Estimates, from a fitted model

# ML-estimated band gap [electron-volts]; ML-estimated Debye temperature [K]; ML-estimated compression modulus [GPa]
Zn$_{0.9}$Cd$_{0.1}$S is 3.4 325 75
SrMgReF is 0.9 252 64
NaBr$_{0.94}$H$_{0.06}$ is 6.7 219 20.4
SrGeHgS$_4$ is 3.0 221 40.7
Zn$_{0.3}$Mn$_{0.7}$Ga$_2$Se$_4$ is 2.5 236 45.1
SnZr$_{0.77}$Ti$_{0.23}$Se$_3$ is 0.9 198 31.8
PtS$_{1.99}$Se$_{0.01}$ (P$\bar{3}$m1, #164) is 0.9 248 49.6
Sr4.9Ba2.1B4S13 is 3.3 260 37.5
CsCaI$_{2.82}$Br$_{0.18}$ is 5.2 120 13.4
Mg$_{0.1}$Mn$_{0.9}$GeN$_2$ is 2.7 542 163
BiOBr0.06I0.94 is 1.7 146 36.3
SrI$_{1.95}$Br$_{0.05}$ is 5.5 139 20.2
Pd(ClO$_3$)$_2$ is 2.4 200 15.4
Na$_{0.4}$Cs$_{1.6}$O$_2$ is 2.9 168 28.5
Al$_{0.9}$In$_{0.1}$N is 5.0 820 193
Sm$_3$Fe$_3$PdO$_{10}$ is 1.5 444 173
CuInSe$_{1.53}$S$_{0.47}$ is 1.1 230 59
EuMnSi$_2$O$_6$ (C2/c, #15) is 3.1 468 104
Pb$_{0.53}$S$_{0.47}$HfO$_3$ is 3.5 328 114
Ba3InO4Cl0.95Br0.05 is 3.9 263 65
Cd$_{0.1}$Ga$_{0.9}$Sb$_{0.8}$Te$_{0.2}$ is 0.8 241 55
CsBaO$_3$ (P2$_1$/c, #14) is 3.8 194 40.1
SbRhSe is 0.74 329 128
Co$_2$O$_3$ (cobaltic oxide) (Ia$\bar{3}$, #206) is 1.5 620 243
Rb2PtSe10 is 1.5 163 19.4
Al$_{0.26}$In$_{0.74}$As is 1.0 269 63
K$_3$HS$_{1.92}$Te$_{0.08}$O$_8$ is 6.3 304 27.2
Pb$_{0.9}$Sr$_{0.1}$S is 0.9 201 51
Pb0.8Sr0.2S is 1.2 211 52
N$_2$Sr$_3$ is 1.0 292 61
Al$_{0.85}$Sn$_{0.15}$P (F$\bar{4}$3m, #216) is 2.0 458 80
LaHoV2O8 is 3.5 385 116